Estimates, from a fitted model

It is known that Ge0.3Sn0.7Bi4Te7 has an ML-estimated forbidden gap of 0.02 eV. It is known that Sr$_{13}$H$_{8}$Ga$_{6}$N$_{12}$ has an ML-estimated forbidden gap of 2.03 eV. It is known that Be6In3AsSe8S has an ML-estimated forbidden gap of 1.83 eV. It is known that FeGa$_{2.9}$Al$_{0.1}$ has an ML-estimated forbidden gap of 0.30 eV.